junction between LaSc0.75Al0.25O3 and lead hafnate, (001) orientation, at the in-plane lattice constant of KSbO3 by an ML model of a dielectric-dependent hybrid+SOC (remark: this method failed a lab check) -> electron barrier from the first layer into the second -2.44 eV